{"formula": "Br3 N1 Y2", "sg": "C2/m", "xc": "ML-r2SCAN", "electron Frohlich coupling": 2.9}
{"formula": "Hg3 Mg3 Se8 Sn1", "sg": "P-1", "xc": "ML-r2SCAN", "electron Frohlich coupling": 0.8}
{"formula": "Sr3AlP3", "sg": "Pnma", "xc": "ML-r²SCAN+rVV10 and r²SCAN", "electron Frohlich coupling": 1.0}
{"formula": "Ho1 K1 O8 Te2", "sg": "C2/c", "xc": "ML-r2SCAN", "electron Frohlich coupling": 2.4}
{"formula": "Br3 Mg1 Rb1", "sg": "P6_3/mmc", "xc": "ML-r²SCAN+rVV10 and r²SCAN", "electron Frohlich coupling": 3.3}
{"formula": "Dy1 Na1 S2", "sg": "R-3m", "xc": "ML-r²SCAN+rVV10 and r²SCAN", "electron Frohlich coupling": 1.8}
{"formula": "Ga3 P4 S5 Se3", "sg": "R3", "xc": "ML-r²SCAN+rVV10 and r²SCAN", "electron Frohlich coupling": 1.2}
{"formula": "alpha-NaFeO2-type KBiS2", "xc": "ML-r²SCAN+rVV10 and r²SCAN", "electron Frohlich coupling": 1.6}
{"formula": "Al6 N5 O2 Rb1", "sg": "P-4m2", "xc": "ML-r2SCAN", "electron Frohlich coupling": 1.7}
{"formula": "Ca3 F30 Fe2 Pb5", "sg": "Cc", "xc": "ML-r2SCAN", "electron Frohlich coupling": 4}
{"formula": "Ba2LaAg5Te6", "sg": "C2/m", "xc": "ML-r2SCAN", "electron Frohlich coupling": 1.3}
{"formula": "Bi8 Co3 Fe24 Sb16 Ta21", "sg": "P-1", "xc": "ML-r²SCAN+rVV10 and r²SCAN", "electron Frohlich coupling": 0.34}
{"formula": "Ba2 Nb1 O6 Y1", "sg": "C2/m", "xc": "ML-r2SCAN", "electron Frohlich coupling": 2.7}
{"formula": "Ag1 Be2 In1 S4", "sg": "I-42m", "xc": "ML-r²SCAN+rVV10 and r²SCAN", "electron Frohlich coupling": 0.5}
{"formula": "Ca2 I1 Na1 O6", "sg": "Fm-3m", "xc": "ML-r2SCAN", "electron Frohlich coupling": 3.1}
{"formula": "Ga1 La1 O5 Zr1", "sg": "C2/c", "xc": "ML-r2SCAN", "electron Frohlich coupling": 2.5}
{"formula": "Ag3 K3 P32 Rb2", "sg": "C2", "xc": "ML-r²SCAN+rVV10 and r²SCAN", "electron Frohlich coupling": 1.1}
{"formula": "As1 Bi2 H3 O3", "sg": "P2_1/c", "xc": "ML-r²SCAN+rVV10 and r²SCAN", "electron Frohlich coupling": 1.8}
{"formula": "B1 La6 N3 O6", "sg": "Cmcm", "xc": "ML-r²SCAN+rVV10 and r²SCAN", "electron Frohlich coupling": 2.0}
{"formula": "Br6 K2 Sn1", "sg": "P2_1/c", "xc": "ML-r²SCAN+rVV10 and r²SCAN", "electron Frohlich coupling": 3.0}
{"formula": "CaSnTe2", "sg": "R-3m", "xc": "ML-r2SCAN", "electron Frohlich coupling": 1.0}
{"formula": "Cu1 Nd1 O1 Te1", "sg": "P4/nmm", "xc": "ML-r2SCAN", "electron Frohlich coupling": 1.4}
{"formula": "Li4Al3Si3O12Br", "sg": "P-43n", "xc": "ML-r2SCAN", "electron Frohlich coupling": 2.3}
{"formula": "Cu1 F4 Sn1", "sg": "P-1", "xc": "ML-r2SCAN", "electron Frohlich coupling": 11}